Rough figures, taken from calculations and perturbed at random

{"formula": "rutile GeO2", "case": "F_O substitution paired with Si at a Ge site", "xc": "approximate HSE06", "energy released by the reaction F_O(+1) + Si_Ge(0) → F_O–Si_Ge(+1) [eV]": 0.17}
{"formula": "monoclinic ZrO2", "case": "one Y atom in place of a host Zr atom next to a single Y atom replacing Zr", "xc": "approximate HSE06", "binding energy (positive if they attract) (between neutral defects) [eV]": 1.44}
{"formula": "wurtzite GaN", "case": "substitutional Sc on the Ga site and the N interstitial on neighbouring sites", "xc": "approximate HSE06", "neutral complex dissociation energy [eV]": 0.96}
{"formula": "monoclinic HfO2", "sg": "P21/c", "case": "N_i-N_i pair", "xc": "approximate HSE06", "remark": "N_i–N_i(+6) may not be converged; N_i can rearrange into a lower defect", "pair binding energy at total charge +6 [eV]": -1.38}
{"formula": "HfZrO4", "sg": "Pc", "case": "Sc_Hf substitution paired with an extra, interstitial hydrogen atom, an ordered alloy", "xc": "approximate HSE06", "defect-pair binding energy for Sc_Hf(-1) + H_i(-1) → Sc_Hf–H_i(-2) [eV]": -0.1}
{"formula": "β-Ga2O3", "case": "Li interstitial paired with C on the O sublattice at nearest-neighbour distance", "xc": "approximate HSE06", "neutral binding energy [eV]": 0.69}
{"formula": "HfSiO4", "sg": "I41/amd", "case": "N on O's site next to Ti on Hf's site", "xc": "approximate HSE06", "binding energy evaluated at mid-gap [eV]": 0.55}
{"formula": "α-Al2O3", "case": "Ca_Al substitutional defect with a vacant Al site as its nearest neighbour", "xc": "approximate HSE06", "remark": "Ca_Al–v_Al can rearrange into a lower defect; v_Al can rearrange into a lower defect", "binding energy associated with Ca_Al(-1) + v_Al(-2) → Ca_Al–v_Al(-3) [eV]": 0.28}
{"formula": "w-AlN", "case": "Y substituting for Al and substitutional Be on the Al site on neighbouring sites", "xc": "approximate HSE06", "remark": "the host may rearrange around Be_Al–Y_Al(+1)", "pair binding energy (Be_Al(0) + Y_Al(+1) → Be_Al–Y_Al(+1)) [eV]": 0.59}
{"formula": "2H-WSe2", "case": "nearest-neighbor pair of O substituting for Se and an O atom occupying a Se site", "xc": "approximate HSE06", "defect-pair binding energy for O_Se(0) + O_Se(0) → O_Se–O_Se(0) [eV]": 0.06}
{"formula": "silicon", "case": "complex of As replacing a Si atom and Te substituting for Si", "xc": "approximate HSE06", "binding energy (positive if they attract) (As_Si(+1) + Te_Si(0) → As_Si–Te_Si(+1)) [eV]": 0.61}
{"formula": "α-quartz SiO2", "case": "Ga_Si-Li_i complex", "xc": "approximate HSE06", "remark": "Ga_Si–Li_i can rearrange into a lower defect", "binding energy of the pair in charge state 0 [eV]": 1.72}
{"formula": "4H-SiC", "case": "Ge_Si-V_Si pair", "xc": "approximate HSE06", "remark": "Ge_Si–v_Si(0) can rearrange into a lower defect; Ge_Si–v_Si can rearrange into a lower defect; v_Si can rearrange into a lower defect", "equilibrium binding energy at the valence band's top [eV]": -0.25}
{"formula": "zinc-blende InP", "case": "O on P's site next to S on P's site", "xc": "approximate HSE06", "remark": "the host may rearrange around O_P–S_P(0)", "binding energy, neutral complex from neutral partners [eV]": 0.67}
{"formula": "cubic Sc2O3", "sg": "Ia-3", "case": "nearest-neighbor pair of a Zr_Sc substitution and Si replacing a Sc atom", "xc": "approximate HSE06", "binding energy (Fermi level at the conduction band's bottom) [eV]": 0.35}
{"formula": "CuAu-I ordered InGaAs2", "case": "In vacancy beside the As vacancy, an ordered alloy", "xc": "approximate HSE06", "remark": "v_In can rearrange into a lower defect", "binding energy (positive if they attract) (Fermi level at the conduction band's bottom) [eV]": 1.51}
{"formula": "InGaZnO4", "sg": "P2/m", "case": "vacancy left by a missing In atom with a single H interstitial as its nearest neighbour, an ordered alloy", "xc": "approximate HSE06", "binding energy evaluated at mid-gap [eV]": 2.4}
{"formula": "cubic Y2O3", "sg": "Ia-3", "case": "Zr substituting for Y as a nearest neighbour of Si occupying one Y site", "xc": "approximate HSE06", "pair binding energy at total charge 0 [eV]": 0.05}